Approximate values from a learned model for possibly hypothetical materials (not first-principles results).

the HfSn2(0001) surface (space group P6/mmm) was studied in ML-r2SCAN+rVV10, where its vacuum work function equals 4.53 eV.
Within ML-DFT (r2SCAN), the Co6NbSn(112) surface (space group P4/mmm) is found to have a vacuum work function of 4.65 eV.
Within ML-DFT (r2SCAN), the LaPdCd2(170) surface (space group Cmcm) is found to have a vacuum work function of 3.24 eV.
the Sc2Cu2Zn(110) surface (space group Immm) was studied in ML-DFT (r2SCAN), where its vacuum work function equals 3.57 eV.
the ThCa2B2(102) surface (space group Fddd) was studied in ML-DFT (r2SCAN), where its vacuum work function equals 2.79 eV.
the LaPt4Zn6(20-21) surface (space group P-6m2) was studied in ML-DFT (r2SCAN), where its vacuum work function equals 3.98 eV.
Within ML-DFT (r2SCAN), the (211) surface of Rh5Al2As (space group Pbam) is found to have a vacuum work function of 4.74 eV.
Within ML-r2SCAN+rVV10, the (100) surface of Pd2Ag3 (space group Immm) is found to have a vacuum work function of 4.69 eV.